Within ML-DFT-r2SCAN, CuKLu2S4 (No. 63) is found to have an ion-clamped dielectric constant of 5.9.
Ca3MnO4 (Pmmm) was studied in ML-r²SCAN+U, where its conduction-band effective mass equals 0.6 mₑ.
Within ML-r²SCAN+U, Ti2Tl2B2W3O18 (C2/c) is found to have a conduction-band effective mass of 2.6 mₑ.
The (110) surface of BiRhS (P213) (from the bulk band edges) was studied in ML-DFT-HSE06, where its valence band maximum below the vacuum level equals 5.1 eV.
Within ML-r²SCAN+U and HSE06, CeH3O6Si3 (No. 160) is found to have a static dielectric constant ε_0 of 6.4.
Within ML-r²SCAN+rVV10, CsSmW2O8 (C2/c) (remark: 4f levels left out) is found to have a predicted VBM–CBM gap of 4.1 eV.
Cu2Ga2Ni9Sc (No. 21) was studied in ML-DFT-r2SCAN, where its incompressibility equals 185 GPa.
the a-SiO2/VSi interface was studied in ML-DFT-r2SCAN (remark: a learned potential made the glass; this method failed a lab check), where its effective work function equals 4.3 eV.
the InxGa1−xAs (x = 0.375)/In0.25Al0.75As0.875Sb0.125 heterojunction, coherently strained to (001)-oriented InP was studied in ML-HSE06 with spin–orbit coupling (remark: this method failed a lab check), where its band offset VBM(first layer) − VBM(second layer) equals 0.2 eV.
Within ML-r²SCAN and r²SCAN+rVV10, In3KS5 (No. 155) is found to have an ion-clamped dielectric constant of 4.7.
BiO6PdSb (No. 149) was studied in ML-DD-r²SCANH, where its predicted VBM–CBM gap equals 2.4 eV.
Within ML-r²SCAN on a learned potential's paths, vacancy-mediated Fe self-diffusion in Fe2GeY (No. 44) (path: the easiest) is found to have a migration barrier of 0.9 eV.